Within ML-r²SCAN, Ca3C3Se (P-6m2) is found to have a bulk modulus B of 62 GPa.

Within ML-r2SCAN+rVV10, RbAgPtBr6 (P312) is found to have a hole eff. mass of 9 m₀.

Within ML-r2SCAN+rVV10 with HSE06 band edges, BiSe2(100) (C2/m) covered by In(110) (I4/mmm) (remark: this method failed a lab check) is found to have a Schottky barrier Φ_n of 0.3 eV.

The (010) surface plane of AcPd2 (Cmcm) was studied in ML-r²SCAN, where its γ_surf equals 0.9 J/m2.

a film of FeNi on Si(111), with interfacial Zn was studied in ML-r2SCAN with HSE06 band edges (remark: this method failed a lab check), where its Schottky barrier Φ_n equals 0.6 eV.

P-3m1 Ac2O3(0001) on Fm-3m CaF2(111) was studied in ML-r2SCAN+rVV10 (remark: this method failed a lab check), where its separation work equals 1.2 J/m2.

BaIn2O4 (P21/c) was studied in ML-r²SCAN, where its Tr(κ_L)/3 of the isotopically pure material at 300 K (BTE, r2SCAN functional) equals 1.5 W m⁻¹ K⁻¹.

Within ML-r2SCAN+rVV10, TiZnAl5As7 (P1) is found to have a hole eff. mass of 0.8 m₀.